Task: estimate the ML-r2SCAN and r2SCAN+rVV10 result for triclinic IrTe$_7$Se$_{32}$ [P1, no. 1].
Answer: high-frequency relative permittivity 10.9

Q: What does ML-r2SCAN with HSE06 band edges give for Ag3In on In2AsP(001) (remark: this method failed a lab check)?
A: The electron injection barrier is 0.05 eV.